At the ML-r²SCAN+rVV10 level, a R3c Ag3AsS3(11-20)/I-42d ZnSnP2(110) junction, lattice match 2 (remark: this method failed a lab check) shows an ideal work of separation of 0.84 J m-2.

According to ML-r²SCAN+rVV10, a P63/mmc MoTe2(0001)/P63/mmc Ag(0001) junction (remark: this method failed a lab check) has an ideal work of separation of 0.83 J m-2.